Crystal	Space group	Functional	Bulk modulus [GPa]
Os2TaIn	Fm-3m	ML-PBEsol	267
ClH7Pb7Te4	P-1	ML-r2SCAN+rVV10	22.9
CuNaS3Zr	P3	ML-r²SCAN	48.4
As11Sb	Cm	ML-r2SCAN+rVV10	32.1